# ML estimates for real and hypothetical materials

Crystal  Symmetry  Method  Elastic tensor component C$_{11}$ [GPa]
orthorhombic CaPdGa$_2$  Cmcm, no. 63  ML-r2SCAN  115
orthorhombic K$_3$IrGe$_4$  Pmmn, no. 59  ML-r2SCAN  42
orthorhombic FeAl$_2$Ge  Immm, no. 71  ML-r2SCAN  211
orthorhombic Na$_4$Al$_2$O$_5$  Fddd, no. 70  ML-r2SCAN+U  143
K6Rb9P5S20  I-43m  ML-r2SCAN  31
monoclinic Hf$_2$GaAl  P2$_1$/c, no. 14  ML-r2SCAN  225
orthorhombic Y$_3$RhPd$_2$InSr$_2$  Amm2, no. 38  ML-r2SCAN  84
trigonal PtBr$_2$  P$\bar{3}$m1, no. 164  ML-r2SCAN+U+rVV10  51
monoclinic GeRhTe$_4$  P2/m, no. 10  ML-r2SCAN+rVV10  78
hexagonal La$_2$F  P6$_3$/mmc, no. 194  ML-r2SCAN  76
Zr16Fe3Cu9Ag2Sn12  I4mm  ML-r2SCAN  194
hexagonal Sr$_5$Ca$_3$PbSO$_8$  P6$_3$/m, no. 176  ML-r2SCAN+rVV10  135
rhombohedral Ba$_6$Y$_5$N  R$\bar{3}$c, no. 167  ML-r2SCAN  37
C9H13N4NdO9  P-1  ML-r2SCAN+rVV10  50
Ca3Ru3Al  Cmcm  ML-r2SCAN  126
hexagonal BaCa$_2$Pb$_6$  P6/mmm, no. 191  ML-r2SCAN  55